Machine-learning estimates, not calculations

P63/mmc Pr(0001) on R-3m KErTe2(10-14) by ML-r²SCAN+rVV10 (remark: this method failed a lab check: work of separation) -> work of separation (WoS) 1.23 J m-2
YbIn(110) deposited on CoB(210) by ML-r²SCAN+rVV10 -> work of separation (WoS) 2.9 J m-2
Yb(110) deposited on ZrRu(110) by ML-r²SCAN+rVV10 -> work of separation (WoS) 2.21 J m-2
Re(0001) deposited on La2SiO5(010) by ML-r²SCAN+rVV10 (remark: this method failed a lab check: work of separation) -> work of separation (WoS) 1 J m-2
SrF2(111) deposited on SrWO4(101) by ML-r²SCAN+rVV10 -> work of separation (WoS) 0.51 J m-2
HfN(100) deposited on Mo3Al2C(100) by ML-r²SCAN+rVV10 -> work of separation (WoS) 3.53 J m-2
Re(0001) on MoN(10−11) (δ-MoN structure) by ML-r²SCAN+rVV10 (remark: this method has passed no lab check, and failed one on pairs that react) -> interfacial cleavage energy 4.7 J m-2
Fm-3m HgPo(100) on P6/mmm ScB2(10-11) by ML-r²SCAN+rVV10 -> work of separation (WoS) 1.81 J m-2
CoPt(001) deposited on LaTaO4(100) by ML-r²SCAN+rVV10 (remark: this method failed a lab check: work of separation) -> work of separation (WoS) 1.24 J m-2
P4/mmm TiAl(110) on Fm-3m LiI(100) by ML-r²SCAN+rVV10 (remark: this method failed a lab check: work of separation) -> work of separation (WoS) 0.39 J m-2
Ba2ZnAs2(010) deposited on RbCl(110) by ML-r²SCAN+rVV10 -> work of separation (WoS) 0.36 J m-2
Ta2AlC(0001) deposited on HfN(100) by ML-r²SCAN+rVV10 -> work of separation (WoS) 3.13 J m-2
MnPt(001) deposited on RuO2(110) by ML-r²SCAN+rVV10 -> work of separation (WoS) 3.71 J m-2
Ag3Sn(001) deposited on Cu2CdSiS4(110) by ML-r²SCAN+rVV10 (remark: this method failed a lab check: work of separation) -> work of separation (WoS) 0.63 J m-2
Al(001) deposited on Co-terminated CoSi(111) by ML-r²SCAN+rVV10 (remark: this method has passed no lab check, and failed one on pairs that react) -> interfacial cleavage energy 2.71 J m-2
LaGa2(0001) deposited on NdCuS2(001) by ML-r²SCAN+rVV10 (remark: this method failed a lab check: work of separation) -> work of separation (WoS) 1.84 J m-2
HfSiS(001) deposited on OsSi(100) by ML-r²SCAN+rVV10 (remark: this method failed a lab check: work of separation) -> work of separation (WoS) 1.61 J m-2
Ni2B(110) deposited on Nb3Se4(10-10) by ML-r²SCAN+rVV10 -> work of separation (WoS) 2.07 J m-2
Pd3Te2(021) deposited on HoTl(110) by ML-r²SCAN+rVV10 -> work of separation (WoS) 2.42 J m-2
Mo(110) on InTaO4(−111) (wolframite structure) by ML-r²SCAN+rVV10 (remark: this method failed a lab check: a work of adhesion's change between two substrates) -> interfacial cleavage energy 2.04 J m-2
SnS(100) deposited on BaF2(110) by ML-r²SCAN+rVV10 -> work of separation (WoS) 0.36 J m-2
Ta(110) deposited on SrSnO3(001) by ML-r²SCAN+rVV10 (remark: this method failed a lab check: a work of adhesion's change between two substrates) -> interfacial cleavage energy 4.07 J m-2
ZrIr3(111) deposited on Ho2O2Se(0001) by ML-r²SCAN+rVV10 (remark: this method failed a lab check: work of separation) -> work of separation (WoS) 1.8 J m-2
Pt2Si(101) deposited on LaH2(111) by ML-r²SCAN+rVV10 -> work of separation (WoS) 3.29 J m-2